# Output of a DFT surrogate for known or invented materials (not calculations)

Q: What does an ML model of the study of a defect (r²SCAN+rVV10, against HSE06's band edges) give for nitrogen on the selenium site (N_Se) in NbSe2Cl2 [No. 2] (remark: further charges may be stable)?
A: The defect formation energy at mid-gap under the most favorable growth conditions is 2.65 eV.